Output of a DFT surrogate for possibly hypothetical materials:

At the ML-r2SCAN+rVV10 with HSE06 band edges level, a Ga vacancy in Ga2CuNTe2 (No. 119) (in the growth regime where the defect forms most readily) (remark: further charges may be stable) shows a formation energy with the Fermi level at midgap of 1.91 eV.